Estimated by a model fitted to DFT

Compound & Method & Remark & Work of interfacial separation [J/m^2] \\
\hline
tetragonal Hf$_{2}$Si(211)/CaCu5-type YCo$_{5}$(10$\bar{1}$0) & surrogate r2SCAN+rVV10 & - & 4.57 \\
pyrochlore Bi$_{2}$Ir$_{2}$O$_{7}$(111)/cubic BaF$_{2}$(111) & surrogate r2SCAN+rVV10 & this method failed a lab check: work of separation & 0.85 \\
orthorhombic Co$_{2}$Si(101)/fcc Co(110) & surrogate r2SCAN+rVV10 & - & 4.5 \\
rhombohedral RbErS$_{2}$(10$\bar{1}$4)/hexagonal WSe$_{2}$(0001) & surrogate r2SCAN+rVV10 & - & 0.33 \\
orthorhombic CaTi$_{2}$O$_{4}$(001)/trigonal Sc$_{2}$C(0001) & surrogate r2SCAN+rVV10 & - & 2.25 \\
hexagonal MnBi(10$\bar{1}$0)/hexagonal Pd$_{2}$Si(11$\bar{2}$1) & surrogate r2SCAN+rVV10 & - & 1.68 \\
cubic BaSnO$_{3}$(100)/cubic MgS(100) & surrogate r2SCAN+rVV10 & - & 0.89 \\
Pcca BiGaO3(010) on P63mc ZnO(10-10) & surrogate r2SCAN+rVV10 & - & 0.69 \\